Neural-network predictions for materials that may not exist (not calculations):

formula  symmetry  system  method  remark  result
In0.3125Al0.3125Ga0.375N–AlxGa1−xN (x = 0.125) heterointerface on GaN(10−10)  -  -  ML-HSE06 + SOC  -  estimated energy gap of In0.3125Al0.3125Ga0.375N 2.7 eV
La16Ta2InGa3  P1  -  ML-DFT (r2SCAN)  -  width of the photon-energy range with hyperbolic dispersion 0.00 eV
Ba15CaFe4CoCu9O32  P21  at 300 K  ML-r²SCAN+U  -  cutoff frequency for 90% of the phonon heat transport 161 1/cm
tetragonal Ba5Zr2Cu2Si3Rh4  P-4m2, no. 115  -  ML-DFT (r2SCAN)  -  ε″ (interband, 2 eV) 13
orthorhombic Ti2WCoB3  Cmcm, no. 63  -  ML-DFT (r2SCAN)  -  energy by which FM order is favored over the best competing order -5 meV per magnetic atom
La2O3 (0001) (P-3m1) on top of RbDyO2 (0001) (R-3m)  -  -  ML-r²SCAN+rVV10  -  interface dipole Δ 0.4 eV
monoclinic BaSr2VF8  P2/m, no. 10  -  ML-r²SCAN+U+rVV10 shifted to the HSE06 gap  -  lowest photon energy with direct absorption coefficient α_dir ≥ 1 μm⁻¹ 5.6 eV
Fm-3m BaF2(110) on R-3m KErTe2(10-11)  -  -  ML-r²SCAN+rVV10  -  interface dipole Δ -1.1 eV
Si0.09375Ge0.90625/In0.3125Al0.6875As0.375P0.625 on Ge(110)  -  -  ML-HSE06 + SOC  -  estimated energy gap of Si0.09375Ge0.90625 0.8 eV
monoclinic Fe2Al9C4O24  C2/m, no. 12  -  ML-r²SCAN+U  -  bandgap pressure coefficient α_P 8 meV/GPa
monoclinic La2Pd3Ge2  C2/m, no. 12  -  ML-DFT (r2SCAN)  -  width of the photon-energy range with hyperbolic dispersion 0.00 eV
triclinic ZrV(PO4)3  P1, no. 1  -  ML-r²SCAN+U  -  largest gap in the phonon spectrum 181 1/cm
tetragonal Pd5Ga4In  P4/mmm, no. 123  -  ML-DFT (r2SCAN)  -  absorption cross section per unit volume of a small sphere in water from 400 to 700 nm 27 μm²/μm³
tetragonal Cs2SnBr2F4  I4/mmm, no. 139  -  ML-hybrid DFT (HSE06)  -  estimated smallest direct gap 5.1 eV
La7TbBi2P4O2  P21/m  -  ML-r²SCAN+rVV10  -  stiffness matrix element C33 106 GPa
triclinic C15H12N4S  P-1, no. 2  -  ML-r²SCAN and r²SCAN+rVV10  -  frequency of the highest polar LO mode 3288 1/cm
tetragonal K3Cd2Cl7  I4/mmm, no. 139  -  ML-r²SCAN+rVV10 and r²SCAN  -  IR intensity of the most intense mode 529 km/mol
HgWO4  Cmcm  -  ML-r²SCAN with independent particles and G0W0's gap  -  Abbe number V_d 27
TlRbPdSe2  Imm2  -  ML-r²SCAN+rVV10  -  electron effective mass along the c axis 1.3 m_0
Sr3Mn2HfO9  P63/mmc  -  ML-r²SCAN+U  -  average phonon wavenumber 335 1/cm
orthorhombic VRuRhTi  Pmmm, no. 47  -  ML-DFT (r2SCAN)  -  ε″ (interband, 1 eV) 32
Cu4H8Cl2GeO2  C2/c  -  ML-r²SCAN+rVV10 and r²SCAN  -  Fröhlich polaron coupling constant for holes 5
triclinic S14H14Si  P-1, no. 2  -  ML-r²SCAN + SOC  -  bandgap (r2SCAN, SOC included) 3.2 eV
orthorhombic Y3Mg2AgAu2In  Amm2, no. 38  -  ML-DFT (r2SCAN)  -  reflectivity at 633 nm 60 %
La2ScP4O13F3  P-1  -  ML-r²SCAN+rVV10 shifted to the HSE06 gap  -  lowest photon energy with direct absorption coefficient α_dir ≥ 1 μm⁻¹ 7.4 eV
amorphous Ge20In21Se59  -  -  ML-r²SCAN+rVV10  a learned potential made the glass  average atomic coordination 3
triclinic Sr3ScCr2O8  P1, no. 1  -  ML-r²SCAN+U and HSE06  -  highest e_31,f under substrate clamping 0.6 C m⁻²
orthorhombic PtLaAuO3  Cmcm, no. 63  -  ML-r²SCAN+rVV10  -  electron effective mass along the c axis 1.0 m_0
orthorhombic Sr3Au  Pnma, no. 62  -  ML-DFT (r2SCAN)  -  longitudinal elastic wave velocity (v_l) 2.6 km s⁻¹
monoclinic SrMn2O(PO4)2  C2, no. 5  -  ML-r²SCAN+U  -  energy separation to the next valence band of the same spin 0.17 eV
orthorhombic Na2SbPt2Au  Pmc21, no. 26  -  ML-DFT (r2SCAN)  -  cohesive energy 3.7 eV per atom
rhombohedral Mg2YTaO6  R3, no. 146  -  ML-DFT (r2SCAN)  -  hole-polaron mass m_pol 10 m_0